formula; symmetry; case; functional; ionisation energy [eV]
SrCrF5; P212121; (101) surface, from the bulk band edges; ML-r2SCAN+U; 7.1